A fitted model's guesses for possibly hypothetical materials (not simulated directly)

formula & symmetry & system & method & remark & result \\
\hline
amorphous (ZnO)$_{0.663}$(Ga$_{2}$O$_{3}$)$_{0.163}$(SnO$_{2}$)$_{0.174}$ & - & - & ML-DFT-r2SCAN & a learned potential made the glass & static k value 13.1 \\
InGa7O12 & P-1 & Cu on In's site & ML-DFT-HSE06 & further charges may be stable & transition level ε(+/0) measured from the VBM 0.04 eV \\
Ba in Mo at 400 K & - & - & ML-DFT-r2SCAN & - & grain boundary segregation free energy -2.55 eV \\
Ag$_{4}$TeSe$_{2}$ & C2/m & - & ML-DFT-r2SCAN & - & shear modulus 10.6 GPa \\
Cs$_{6}$Rb$_{3}$Pa$_{3}$Tl$_{2}$B$_{2}$Se$_{20}$ & P$\bar{1}$ & - & ML-r²SCAN+rVV10 & - & valence-band hole effective mass 3.5 m0 \\
Ba$_{3}$Bi$_{2}$Ga$_{4}$ & P3m1 & - & ML-DFT-r2SCAN & - & plasma frequency ω$_{p}$ 1.75 eV \\
Ca$_{3}$LaO$_{4}$ & I4$_{1}$32 & - & ML-DFT-r2SCAN & - & heat of formation -3.09 eV/atom \\
Fr$_{2}$RbBa$_{3}$H$_{9}$ & R$\bar{3}$m & - & ML-DFT-HSE06 & - & predicted band gap E$_{g}$ 2.85 eV \\
lithium (110) (Im$\bar{3}$m) on Sr$_{4}$As$_{2}$O (001) (I4/mmm) & - & - & ML-r²SCAN+rVV10 & this method failed a lab check & work of separation W$_{sep}$ 0.67 J/m^2 \\
niobium nitride/SiGe (100) contact & - & - & ML-DFT-r2SCAN & - & interfacial energy 0.62 J/m^2 \\
V$_{4}$Mo$_{3}$Se (112) surface & Pmmm & - & ML-DFT-r2SCAN & - & specific surface energy 2.29 J/m^2 \\
CuAu (101) (P4/mmm)/Ga$_{7}$Te$_{10}$ (01$\bar{1}$2) (R32) interface & - & - & ML-r²SCAN+rVV10 with HSE06 band edges & this method failed a lab check & electron injection barrier 0.84 eV \\
double-layer Nb$_{2}$AgTe$_{4}$ & - & - & ML-r²SCAN+rVV10 & this method failed a lab check & ideal work of separation 0.449 J/m^2 \\
Be$_{32}$NiTe$_{32}$ (11$\bar{2}$0) surface & R3m & - & ML-DFT-r2SCAN & - & valence band maximum below the vacuum level 5.01 eV \\
Li$_{2}$Ga$_{4}$NbVN$_{8}$ (10$\bar{1}$) surface & P2$_{1}$ & - & ML-DFT-r2SCAN & - & valence band maximum below the vacuum level 5.09 eV \\
CdIn2SiSn4Se6S2 & P-1 & - & ML-r²SCAN+rVV10, quasi-harmonic to first order & - & r2SCAN-calculated average linear thermal expansivity at T = 300 K 14.3 ppm/°C \\
zinc (0001) bonded to Hf-terminated strontium hafnate (101) & - & - & ML-r²SCAN+rVV10 with HSE06 band edges & - & electron injection barrier 2.52 eV \\
TlSr$_{2}$F$_{7}$ & P$\bar{3}$m1 & - & ML-DFT-HSE06 & - & predicted band gap E$_{g}$ 5.10 eV \\
Ca$_{3}$Cu$_{6}$Si$_{2}$ & Im$\bar{3}$m & - & ML-DFT-r2SCAN & - & plasma frequency ω$_{p}$ 3.01 eV \\
Zn5Ni5O8F4 & P2/c & - & ML-DFT-r2SCAN & - & heat of formation -1.69 eV/atom \\
V5B4 & P-31c & - & ML-DFT-r2SCAN & - & heat of formation -0.78 eV/atom \\
Cd$_{2}$ZnAs$_{2}$ (104) surface & I4$_{1}$/acd & - & an ML model of the study of adsorption in HSE06 (starting from r²SCAN's structures) & - & E$_{ad}$ of H using HSE06 0.27 eV \\
ZrAs$_{2}$O$_{7}$ (zirconium pyroarsenate) & P2$_{1}$/c & - & ML-DFT-HSE06 & - & high-frequency dielectric constant 2.83 \\
KTa$_{0.5}$Nb$_{0.5}$O$_{3}$–Ba$_{0.5}$Sr$_{0.5}$Sn$_{0.75}$Ge$_{0.25}$O$_{3}$ heterointerface on PbSnO$_{3}$(001) & - & - & an ML model of a dielectric-dependent hybrid with spin–orbit coupling & this method failed a lab check & CBO (Ba$_{0.5}$Sr$_{0.5}$Sn$_{0.75}$Ge$_{0.25}$O$_{3}$ − KTa$_{0.5}$Nb$_{0.5}$O$_{3}$) -0.44 eV \\